Machine-learning estimates, not calculations

At the ML-HSE06 level, a C vacancy beside Au on the C site in 4H-SiC shows a binding energy when E_F lies at the conduction band's bottom of 1.44 eV.